H1 S1 Sm1 (10-10) surface (space group P6$_3$/mmc)
functional: ML-RPBE
RPBE adsorption energy of H: 0.76 eV

Ba1 Ca2 I6 (0001) surface (space group P-31m)
functional: ML-DFT-r2SCAN
E$_{vac}$ − E$_{VBM}$: 7.14 eV

Ag1 Cs2 S4 Ta1 (space group P-1)
functional: ML-r2SCAN+rVV10
remark: without LO-TO splitting
maximum zone-center phonon frequency (no LO-TO splitting): 431 cm⁻¹

WFe2Ni6 (space group C2/m)
functional: ML-DFT-r2SCAN
Drude plasma frequency: 3.14 eV

amorphous SiO$_2$/HfO$_2$ gate stack with 75% Na–25% Lu oxide dipole layer
functional: ML-DFT-r2SCAN
remark: a learned potential made the glass; this method failed a lab check; the HfO2 is largely crystalline
V$_{th}$ shift: -1.337 V

Pd1 Sr1 Zn1 (space group P-6m2)
functional: ML-DFT-r2SCAN
estimated E$_g$: 0.00 eV

PbTiO$_3$/KNbO$_3$ (substrate: NaSbO$_3$(001))
functional: an ML model of a dielectric-dependent hybrid + spin-orbit coupling
remark: this method failed a lab check
conduction band offset E$_c$(KNbO$_3$) − E$_c$(PbTiO$_3$): -0.62 eV

Ni3 Tc1 Ti4 (space group Pmmm)
functional: ML-DFT-r2SCAN
bulk modulus: 177 GPa

Fm-3m ThSe(100) on F-43m ErAuSn(100)
functional: ML-r2SCAN+rVV10 with HSE06 band edges
remark: this method failed a lab check; 4f levels left out
n-SBH: 0.08 eV

Ga1 Te1 (space group C2/m), substitutional N on the Te site
functional: ML-r2SCAN+rVV10 with HSE06 band edges
remark: further charges may be stable
(−/0) acceptor level above the valence band: 0.10 eV

ordered Ga$_{0.5}$Al$_{0.5}$Ge$_{0.5}$Si$_{0.5}$As (space group P3m1), As vacancy
functional: ML-r2SCAN with HSE06 band edges
remark: further charges may be stable
(−/0) acceptor level above the valence band: 0.62 eV

SiC3 (space group Imma), C and Si on each other's sites, charge: 0
functional: ML-DFT-r2SCAN
formation energy of a close antisite pair: 2.75 eV

YTi on an a-Al$_2$O$_3$ substrate
functional: ML-DFT-r2SCAN
remark: a learned potential made the glass; this method failed a lab check
effective work function of the metal on the dielectric: 3.37 eV

Ni2 O5 Y2 (011) surface (space group P2/m), from the bulk band edges
functional: ML-DFT-HSE06
E$_{vac}$ − E$_{VBM}$: 5.97 eV

Im-3m Li(100) on Pm-3m Mg3NF3(100)
functional: ML-r2SCAN+rVV10
remark: this method failed a lab check
work of separation: 0.75 J m-2

Al3 Mg2 S8 V1 (space group R-3m)
functional: ML-r2SCAN and r2SCAN+rVV10
static ε$_r$: 10.8